Approximate values from a learned model for materials that may not exist (not first-principles results).

* Ta(110) on SrO(001) (rock salt structure): ML-r2SCAN+rVV10 with HSE06 band edges electron barrier 0.6 eV
* CuAu(101)/ilmenite-structured MgTiO3(0001) interface: ML-r2SCAN+rVV10 with HSE06 band edges electron barrier 2.5 eV
* Co(0001)/orthorhombic perovskite-structured CaSnO3(001) interface: ML-r2SCAN+rVV10 with HSE06 band edges electron barrier 0.6 eV
* CuAu(101) on ZrO2(−111) (baddeleyite structure): ML-r2SCAN+rVV10 with HSE06 band edges electron barrier 1.7 eV
* RuAl(110)/scheelite-structured CaWO4(112) interface: ML-r2SCAN+rVV10 with HSE06 band edges electron barrier 1.4 eV
* K(110) on ZnF2(110) (rutile structure): ML-r2SCAN+rVV10 with HSE06 band edges electron barrier 0.2 eV
* AgMg(110)/In2O3(11−20) (corundum type) interface: ML-r2SCAN+rVV10 with HSE06 band edges electron barrier -0.6 eV
* TiN(001) on HfO2(111) (baddeleyite structure): ML-r2SCAN+rVV10 with HSE06 band edges electron barrier 1.0 eV
* Au(001)/monazite-structured LaPO4(010) interface: ML-r2SCAN+rVV10 with HSE06 band edges electron barrier 4.3 eV
* Ni(001)/X2 oxyorthosilicate-structured Y2SiO5(−111) interface: ML-r2SCAN+rVV10 with HSE06 band edges electron barrier 2.9 eV
* Sc(0001)/lithiophosphate-structured Li3PO4(010) interface: ML-r2SCAN+rVV10 with HSE06 band edges electron barrier 2.6 eV
* Ni(001) on AlN(10−10) (wurtzite structure): ML-r2SCAN+rVV10 with HSE06 band edges electron barrier 3.2 eV